At the ML-DFT-HSE06 level, the Ra$_{5}$As$_{3}$O$_{12}$F (11$\bar{2}$0) surface [P6$_{3}$/m] (from the bulk band edges) shows a VBM depth below vacuum of 6.5 eV.

According to ML-DFT-r2SCAN, the TiCaBaO$_{4}$ (10$\bar{2}$) surface [P2$_{1}$/m] (from the bulk band edges) has a VBM depth below vacuum of 4.8 eV.

At the ML-DFT-HSE06 level, the Ga$_{2}$MgO$_{4}$ (12$\bar{3}$2) surface [R3m] (from the bulk band edges) shows a VBM depth below vacuum of 7.6 eV.

At the ML-DFT-r2SCAN level, the CsH (210) surface [Fm$\bar{3}$m] (from the bulk band edges) shows a VBM depth below vacuum of 3.3 eV.

According to ML-DFT-HSE06, the MgLaB$_{5}$O$_{10}$ (10$\bar{2}$) surface [P2$_{1}$/c] (from the bulk band edges) has a VBM depth below vacuum of 8.1 eV.

At the ML-r²SCAN+U level, the UCs$_{2}$OBr$_{5}$ (213) surface [I4mm] (from the bulk band edges) shows a VBM depth below vacuum of 6.3 eV.

According to ML-DFT-r2SCAN, the WTa$_{3}$Lu$_{12}$O$_{28}$ (10$\bar{1}$) surface [P1] (from the bulk band edges) has a VBM depth below vacuum of 3.8 eV.

According to ML-DFT-r2SCAN, the KDyC$_{2}$O$_{6}$ (110) surface [C2/c] (from the bulk band edges) (remark: 4f levels left out) has a VBM depth below vacuum of 7.1 eV.